- Ti(0001) on SnO2(101) (rutile structure): ML-r2SCAN+rVV10 with HSE06 band edges electron barrier -0.16 eV
- BaNiTeO6 in C2/c, #15: ML-r2SCAN+U energy of formation -1.64 eV per atom
- P-3m1 Pr2O2Se (0001) grown on R-3m AgInO2 (11-20): ML-r2SCAN+rVV10 with HSE06 band edges (remark: 4f levels left out) valence offset (film less substrate) 0.79 eV
- HgMnAl4Se8 in P-4, #81: ML-r2SCAN+rVV10 and HSE06 static permittivity 9.3
- NiAl (110)–CaTiO3 (100) interface: ML-r2SCAN+rVV10 (remark: this method failed a lab check) work of separation 1.12 J/m²
- LaAuGa3 in Imm2, #44, (110)-oriented surface: ML-r2SCAN surface energy 0.99 J/m²
- Cu2HfSe2S in C2/m, #12: ML-r2SCAN energy of formation -0.91 eV per atom
- Mg2AlGeB4 in P-6m2, #187: ML-r2SCAN bulk modulus 125 GPa
- ZnTi2Si2 in I4/mmm, #139, (001)-oriented surface: ML-RPBE adsorption energy of H by RPBE -0.03 eV
- ScCr3AgB9 in P1: ML-r2SCAN bulk modulus 202 GPa
- Fd-3m Lu2Ti2O7 (110) grown on Pnma CaSc2O4 (001): ML-r2SCAN+rVV10 with HSE06 band edges valence offset (film less substrate) -0.45 eV
- AlP/In0.125Ga0.875P on GaP(001): ML-HSE06 + spin-orbit coupling (remark: this method failed a lab check) hole barrier from the first layer into the second -0.66 eV
- C15H10BrSbOS2 in P-1, #2: ML-r2SCAN+rVV10 hole mass 6.6 m_e
- CuCrHfS4 in Cm, #8: ML-r2SCAN mean electron mass 0.76 electron masses
- VNi2Ga on ZnS(001): ML-r2SCAN interface energy 0.72 J/m²
- LiZr6Cu3HgI2O23 in C2/c, #15: ML-r2SCAN hole mass 11.5 m_e